Estimates, from a fitted model

Columns: ML-estimated modulus of rigidity [GPa]; ML-estimated Young's modulus [GPa]
zinc hexafluorosilicate 34 73
PPdTe 35 94
CdSiSb2 25 64
Mg0.27Fe0.73O 66 169
Zr3Si0.55Ge0.45C2 120 285
LaGa3 39 101
Ir0.75Ni0.25 160 417
Ho4Ge3O12 55 147
Mo0.05Cr0.95CaO4 30 79
Ca2Er2O5 67 168
NbMo2 74 201
Zr0.9Hf0.1C0.94 170 402
BaYFe0.4Co3.6O7 43 115
LaB2Os2 72 189
ZrRh2 [Fd-3m] 80 235
Mn0.99Ni0.01 73 182
Pr0.6Tb0.4 17 42.5
Mg9Mn3As2P6 40 98
SiSnRu2 80 223
K4Al2Te2Ru2O15 33 88
Hf0.8Ir0.2C0.967 [Fm-3m] 160 379
Ni4Sb10.4Sn1.6 40 106
H4NiN2O6 [C2/c] 15 37.7
Ti2AlC0.7N0.3 120 280
FeIn2O4 54 143
SnSi3Te4 16 39.6
Ag0.6Ge0.4 26 73
Zn3SiO5 43 116
Fe2Yb [Imma] 42 107
Cu2Ga0.01Te0.99Se3 19 51
Tl0.2Ce0.8Sb 30 76
AlSiMo 120 301